Sr2AgO3 in Cmcm
functional: ML-r2SCAN+rVV10
shear elastic modulus: 44.5 GPa

Cd0.0625Mg0.9375S0.75Te0.25/In0.5625Al0.0625Ga0.375As on In0.1875Ga0.8125As(110)
functional: ML-HSE06 + spin-orbit coupling
remark: this method failed a lab check
valence band offset ΔE$_v$ (positive if lower in In$_{0.5625}$Al$_{0.0625}$Ga$_{0.375}$As): -1.35 eV

amorphous Zr25Ta31Ca26Ti18
functional: ML-DFT (r2SCAN)
remark: a learned potential made the glass
density: 6.47 g/cm³

MoPd2Pt in Pnma, (100) surface
functional: ML-DFT (r2SCAN)
E$_{vac}$ − E$_F$: 4.97 eV

Yb$_4$HfGe$_2$O$_{12}$ in Cm
functional: ML-DFT (r2SCAN)
direction-averaged phonon thermal conductivity of the isotopically pure crystal at 300 K from the Boltzmann transport equation with r2SCAN: 6.0 W/(m·K)

Y$_4$RhMg$_3$ in P3m1
functional: ML-DFT (r2SCAN)
ΔE$_f$: -0.27 eV atom⁻¹

Hg3BeTe4 in I-42m
functional: ML-r2SCAN+rVV10
remark: without LO-TO splitting
maximum zone-center phonon frequency (no LO-TO splitting): 424 1/cm

In$_2$TeO$_6$ in P321, Zr incorporated on the In sublattice (ZrIn)
functional: ML-r2SCAN with HSE06 band edges
remark: further charges may be stable
(0/-) charge transition level above the VBM: 3.32 eV